Surrogate-model predictions for known or invented materials (not simulated directly)

Mg$_5$Ca$_2$Ge$_8$O$_{22}$F$_2$ [C2/m, monoclinic] was studied in ML-r2SCAN, where its Fröhlich polaron coupling constant for holes equals 7.8.

BiRbO$_2$ [P2$_1$/m, monoclinic] was studied in ML-r2SCAN+rVV10 and r2SCAN, where its Fröhlich polaron coupling constant for holes equals 5.3.

Be2ZnO3 [Fddd] was studied in ML-r2SCAN, where its Fröhlich polaron coupling constant for holes equals 3.4.

Within ML-r2SCAN+rVV10 and r2SCAN, LaSrPTe [P$\bar{1}$, triclinic] is found to have a Fröhlich polaron coupling constant for holes of 1.39.

Gd2CdS4 [Fd-3m] was studied in ML-r2SCAN+rVV10 and r2SCAN, where its Fröhlich polaron coupling constant for holes equals 1.93.

Within ML-r2SCAN, WLuO$_4$Cl [P$\bar{1}$, triclinic] is found to have a Fröhlich polaron coupling constant for holes of 5.2.

Within ML-r2SCAN, AlHg$_3$CuO$_5$ [Amm2, orthorhombic] is found to have a Fröhlich polaron coupling constant for holes of 2.05.

Within ML-r2SCAN, MgTlO$_2$F [P4mm, tetragonal] is found to have a Fröhlich polaron coupling constant for holes of 4.3.

Within ML-r2SCAN, RhFeO$_3$ [Pnma, orthorhombic] is found to have a Fröhlich polaron coupling constant for holes of 1.31.

Within ML-r2SCAN, SnAlBe$_2$GeP$_5$ [P2$_1$/c, monoclinic] is found to have a Fröhlich polaron coupling constant for holes of 0.213.

Within ML-r2SCAN, Rb$_2$SrO$_4$ [I4$_1$/a, tetragonal] is found to have a Fröhlich polaron coupling constant for holes of 11.7.

Within ML-r2SCAN, AlScSr$_2$O$_5$ [Cmc2$_1$, orthorhombic] is found to have a Fröhlich polaron coupling constant for holes of 5.7.

Within ML-r2SCAN+rVV10 and r2SCAN, Sr$_2$NBr [R$\bar{3}$m, rhombohedral] is found to have a Fröhlich polaron coupling constant for holes of 8.1.

AgLaBaSeS$_2$ [Cmcm, orthorhombic] was studied in ML-r2SCAN+rVV10 and r2SCAN, where its Fröhlich polaron coupling constant for holes equals 2.27.

Within ML-r2SCAN, ordered BeTe$_{0.8}$S$_{0.2}$ [Immm, orthorhombic] is found to have a Fröhlich polaron coupling constant for holes of 0.40.

Ba$_3$O$_2$Te [Cmcm, orthorhombic] was studied in ML-r2SCAN, where its Fröhlich polaron coupling constant for holes equals 3.8.

Within ML-r2SCAN, Cs$_2$GeF$_6$ [Fm$\bar{3}$m, cubic] is found to have a Fröhlich polaron coupling constant for holes of 27.8.

Within ML-r2SCAN+rVV10 and r2SCAN, CaLaCuTe3 [Pnma] is found to have a Fröhlich polaron coupling constant for holes of 1.14.

Within ML-r2SCAN, Ag2BiP4S5 [P21/m] is found to have a Fröhlich polaron coupling constant for holes of 1.26.

Within ML-r2SCAN, ordered SrSi$_{0.5}$Ge$_{0.5}$N$_2$ [Cmce, orthorhombic] is found to have a Fröhlich polaron coupling constant for holes of 2.65.

Ru2HfP [Fm-3m] was studied in ML-r2SCAN, where its Fröhlich polaron coupling constant for holes equals 0.43.

Within ML-r2SCAN, Ba2B2O5 [P-1] is found to have a Fröhlich polaron coupling constant for holes of 10.5.

Rb3ClO5 [Cmcm] was studied in ML-r2SCAN, where its Fröhlich polaron coupling constant for holes equals 19.1.

Within ML-r2SCAN, ordered BeSn$_{0.5}$Si$_{0.5}$P$_2$ [I$\bar{4}$, tetragonal] is found to have a Fröhlich polaron coupling constant for holes of 0.178.

Ba$_7$Br$_2$F$_{12}$ [P$\bar{6}$, hexagonal] was studied in ML-r2SCAN, where its Fröhlich polaron coupling constant for holes equals 13.8.

Sr7Br2F12 [P-6] was studied in ML-r2SCAN, where its Fröhlich polaron coupling constant for holes equals 13.5.

Within ML-r2SCAN, Ga$_3$Nb$_2$Sc$_5$As$_2$O$_{22}$ [Pba2, orthorhombic] is found to have a Fröhlich polaron coupling constant for holes of 5.9.

Within ML-r2SCAN+rVV10 and r2SCAN, SrTeS2 [Pm] is found to have a Fröhlich polaron coupling constant for holes of 1.27.

C$_9$H$_{10}$NO$_{12}$Pr [P$\bar{1}$, triclinic] was studied in ML-r2SCAN, where its Fröhlich polaron coupling constant for holes equals 9.7.

Rb$_3$OCl [P6$_3$/mmc, hexagonal] was studied in ML-r2SCAN+rVV10 and r2SCAN, where its Fröhlich polaron coupling constant for holes equals 11.3.

Hf$_2$Mg$_3$O$_7$ [Cmc2$_1$, orthorhombic] was studied in ML-r2SCAN, where its Fröhlich polaron coupling constant for holes equals 5.7.

Within ML-r2SCAN, Sr$_2$GeS$_3$F$_2$ [Pnma, orthorhombic] is found to have a Fröhlich polaron coupling constant for holes of 3.8.